Estimates, from a fitted model

For each compound: ML-estimated formation energy [eV/atom]; ML-estimated volume per atom [Å³]; ML-estimated coefficient of thermal conductivity [W/(m K)]; ML-estimated bulk modulus B [gigapascals]
ZnNaN, -0.23 12.9 7.1 80
Al0.99Bi0.01, -0.05 16.9 182 76
As4Te5 (P21/m), -0.05 28 1.11 33.5
hydrogen selenide, -0.06 17.2 4.19 7.9
Sr3Si2O7, -3.40 14.9 2.41 91
Mg3Pd2 (P-3m1), -0.58 17.9 77 78
CoNa3BrN3O10, -0.93 13.4 1.22 31.3
BaCeTl3As5O12, -1.77 18.5 1.00 34.8
Mo3Ba5O14, -2.79 15.5 1.84 65
FeLiSe2, -0.76 22 4.44 32.9
CrRu2Sb, -0.14 14.9 14.7 197
ordered Al0.5Ga0.5, -0.04 17.9 95 67
Cu8CdGeSe7, -0.28 19.3 0.75 65
Nb8B11, -0.81 10.4 80 271
Mg2NbIn, -0.11 19.8 38.7 76
InEr3P4, -1.30 22 5.7 87
ZnMn2O, -0.95 12.4 7.3 107
Ta2Y, 0.01 22 11.3 110
Tl3YP6O18, -2.40 14.9 1.32 38.4
Mn6Er7, -0.08 22 2.27 59
La1.38Bi0.62S3, -1.76 24 0.84 62
Sr2SiLi5, -0.21 26 4.52 18.7
Y3Co0.3Ni0.2SiS7, -1.82 21 1.45 71
Ga12As4S13, -0.85 22 2.95 48.7